Estimates, from a fitted model

ML-estimated θ_D [K]
MgB1.9O0.1 = 1021
SmSiCu₄ = 350
Li₃GeAs₇ = 288
AlI3F18 = 213
PrPPt₃ = 222
CdTbB₄ = 611
Hf₀.₉₈W₀.₀₂FeI = 199
Ca₀.₀₉Na₀.₉₁Pd₃Si = 272
Al₁.₀₁Co₀.₄₇₀₃Fe₀.₀₂₄₈Ni₀.₄₉₅ = 538
Pd₁₂Ni₄Ce = 295
Pd₄SrSi₁₂ = 356
Ho₀.₀₂La₀.₉₈ = 145
Re1.9Mn0.1C = 443
Co₅FeIn₄ = 300
Pd₀.₉₈Cu₀.₀₂ (#229) = 277
Mg₂KS₂ = 370
PdAlNa₂ = 240
NiO₁.₇₈Se₀.₂₂ = 527
BiB₂O₄H = 355
CrTiTaNb = 309
Sn₂Pt₂La = 191
Nb₁₉.₃₈V₁.₀₂Ru₅.₇Ge₃.₉ = 404
LuNFe₄ = 376
Al₉KB₂ = 502
Ba₀.₈₁Sr₀.₁₉Pb₃ = 130
CuTiSi = 499
V₁₀Si₆N = 618
RbKPHS₃ = 189
Hf2CoC = 348
Ru₄Sm₂Ca₃O₁₄ = 449
Nb₀.₃₃Hf₀.₆₇ = 155
Ir₂CaGe₂ = 291